Surrogate-model predictions

Crystal & Space group & Case & Method & Remark & Result \\
\hline
quartz (SiO2) & P3221 & nearest-neighbor pair of a V_Si vacancy and substitutional Te on the O sublattice & surrogate HSE06 & shallow levels aren't counted & transition level above valence band (-1/-2) 5.66 eV \\
tetragonal SrTiO3 & I4/mcm & F_O-Fe_Ti pair & ML-HSE06 & shallow levels aren't counted & transition level below conduction band (+2/+1) 2.64 eV \\